Estimates, from a fitted model

HfTi6Sn3C4's ML-estimated modulus of rigidity is 90 GPa.
Bear in mind that cubic CoRhFeN (F-43m) has an ML-estimated incompressibility of 245 GPa.
Key facts about Mg3Mn2Si18 (Fd-3m)
• ML-estimated elastic constant C44: 64 GPa
Furthermore, Ca₃V₂Si₃O₁₂ garnet exhibits an ML-estimated unit-cell parameter a of 9.98 Å.
Nominal ML-estimated coefficient of linear thermal expansion of AgGe₂P₃: 8.1 ×10⁻⁶ K⁻¹
Yes — the room-temperature ML-estimated energy gap of MgRh₁.₉₅Ti₀.₀₅O₄ is 1.9 eV.
The ML-estimated average volume per atom of MoBr4 (room temperature) is 28.4 Å³.
Moreover, SrLiLaF₆ has an ML-estimated elastic constant C44 of 23.3 GPa.